Surrogate-model predictions

crystal; space group; case; method; remark; result
monoclinic HfZrO4; #7; C_Zr-Si_Zr complex, ordered alloy; ML-estimated hybrid DFT (HSE06); -; association energy for C_Zr (q = -2) + Si_Zr (q = 0) → (C_Zr-Si_Zr) (q = -2) (energy released on pairing) 1.01 eV
AlN; -; carbon substitutional on nitrogen next to vanadium in an interstitial position; ML-predicted hybrid DFT (HSE06); shallow levels aren't counted; E(3+/2+) - E_VBM 0.1 eV
4H-SiC; -; Bi_Si-C_i complex; ML-predicted hybrid DFT (HSE06); -; association energy for neutral defects (energy released on pairing) 0.94 eV
monoclinic ZrO2; #14; In_Zr-Ta_Zr complex; ML-hybrid DFT (HSE06); -; association energy for In_Zr (q = 0) + Ta_Zr (q = +1) → (In_Zr-Ta_Zr) (q = +1) (energy released on pairing) 0.09 eV
GaN; -; O_N-Ti_Ga complex; surrogate hybrid DFT (HSE06); -; association energy for O_N (q = +1) + Ti_Ga (q = 0) → (O_N-Ti_Ga) (q = +1) (energy released on pairing) 0.24 eV
Si; -; O_Si-Sc_Si complex; ML-estimated hybrid DFT (HSE06); shallow levels aren't counted; E(0/-) - E_VBM 0.91 eV
Y2O3; Ia-3; Hf migration by the vacancy mechanism, bixbyite, on Y's site, paired with a vacancy of Y, charge -2; ML-predicted DFT (r2SCAN); -; migration barrier 3.19 eV
baddeleyite-type HfO2; -; Br_O-Si_Hf complex; estimated hybrid DFT (HSE06); shallow levels aren't counted; E(+/-) - E_VBM 4.82 eV
rhombohedral LaAlO3; -; migration of the hydrogen interstitial, singly positive; surrogate DFT (r2SCAN); -; migration barrier 0.5 eV
α-Al2O3; #167; Cu_Al-Cr_i complex; ML-hybrid DFT (HSE06); shallow levels aren't counted; E(0/-) - E_VBM 4.69 eV
hexagonal BN; -; migration of the lanthanum interstitial, triply positive; estimated DFT (r2SCAN); -; migration barrier 0.81 eV
monoclinic Ga2O3; -; Sc_Ga-V_Ga complex; ML-estimated hybrid DFT (HSE06); shallow levels aren't counted; E(2-/3-) - E_VBM 2.09 eV
ZnTe; F-43m; S migration by the vacancy mechanism, zinc-blende, on Te's site, paired with a vacancy of Te, charge +1; ML-estimated hybrid DFT (HSE06); -; migration barrier 1.77 eV
alpha-SnO; -; Hf_Sn-Mn_Sn complex; ML-predicted hybrid DFT (HSE06); -; association energy for Hf_Sn (q = 0) + Mn_Sn (q = -1) → (Hf_Sn-Mn_Sn) (q = -1) (energy released on pairing) 0.14 eV
ZnO; -; Ca_Zn-Si_Zn complex; ML-hybrid DFT (HSE06); -; association energy for neutral defects (energy released on pairing) 0.14 eV
C; Fd-3m; Lu migration by the vacancy mechanism, diamond-cubic, on C's site, paired with a vacancy of C, charge -1; ML-predicted DFT (r2SCAN); -; migration barrier 9.27 eV
GaAs; -; migration of the yttrium interstitial, triply positive; ML-DFT (r2SCAN); -; migration barrier 1.55 eV